Output of a DFT surrogate for possibly hypothetical materials.

Cd2MgO3 [P-3m1, no. 164], carriers: holes; ML-HSE06 with spin-orbit coupling where it matters, averaged at 300 K, over all directions; ⟨m_h*⟩ (HSE06): 1.35 m₀
Sr3CaGe2 [Ibam]; ML-r²SCAN; hole effective mass m_h*: 0.60 m₀
GeLa3NaS7 [P6_3, no. 173]; ML-r²SCAN; hole effective mass m_h*: 1.62 m₀
Y4TiO4Se4 [C2/m]; ML-r²SCAN; hole effective mass m_h*: 0.72 m₀
As2NiRb2 [Cmcm, no. 63]; ML-HSE06 with spin-orbit coupling where it matters, averaged at 300 K, over all directions; ⟨m_h*⟩ (HSE06): 2.02 m₀
Na3SSe3Ta [R3m, no. 160]; ML-r2SCAN+rVV10; hole effective mass m_h*: 1.83 m₀
Y2MgFeO6 [P-1]; ML-r2SCAN+U; hole effective mass m_h*: 6.0 m₀
AgK4P2Zn [C2/m, no. 12]; ML-r2SCAN+rVV10; hole effective mass m_h*: 2.06 m₀
LiMnO18V7 [C2, no. 5]; ML-r2SCAN+U; hole effective mass m_h*: 12.3 m₀
Al3F12H2Rb [Cc, no. 9]; ML-r²SCAN; hole effective mass m_h*: 17.3 m₀
ordered AuBSe0.5S1.5 [C2, no. 5]; ML-r²SCAN; hole effective mass m_h*: 0.71 m₀
Ra2Y2Se4OF4 [P-1]; ML-r2SCAN+rVV10; hole effective mass m_h*: 1.23 m₀
Cs3Cu2I3Li8O15S2 [P2_1/c, no. 14]; ML-r²SCAN; hole effective mass m_h*: 15.9 m₀
Cl3ITh [C2/m, no. 12]; ML-r2SCAN+rVV10; hole effective mass m_h*: 1.97 m₀
AmCl6Cs2Li [Fm-3m, no. 225]; ML-r2SCAN+rVV10; hole effective mass m_h*: 7.0 m₀
Bi2HfMn2O11W [Pmn2_1, no. 31]; ML-r2SCAN+U; hole effective mass m_h*: 3.6 m₀